{"formula": "Tm2InB", "sg": "P63/mmc", "xc": "ML-r²SCAN", "Poisson ratio": 0.240}
{"formula": "KZn6Ga8Rh7", "sg": "Cm", "xc": "ML-r²SCAN", "Poisson ratio": 0.296}
{"formula": "Ca10In12CuSi", "sg": "Cmmm", "xc": "ML-r²SCAN", "Poisson ratio": 0.259}
{"formula": "Sc15Mn", "sg": "P-6m2", "xc": "ML-r²SCAN", "Poisson ratio": 0.247}
{"formula": "Ho3AlAu", "sg": "Cmcm", "xc": "ML-r²SCAN", "Poisson ratio": 0.302}
{"formula": "Ti31S32", "sg": "Cm", "xc": "ML-r²SCAN", "Poisson ratio": 0.230}
{"formula": "Gd3CuHgS7", "sg": "P63", "xc": "ML-r²SCAN", "Poisson ratio": 0.315}
{"formula": "Ni3Rh2Mn2", "sg": "C2/m", "xc": "ML-r²SCAN", "Poisson ratio": 0.297}